compound & theory & remark & n-SBH [eV] \\
\hline
As(0001)/ZrS$_{3}$ monolayer contact & ML-r2SCAN+rVV10 with HSE06 band edges & this method failed a lab check & 0.16 \\
CoSi$_{2}$(111)/GeS monolayer contact & ML-r2SCAN+rVV10 with HSE06 band edges & this method failed a lab check & 1.29 \\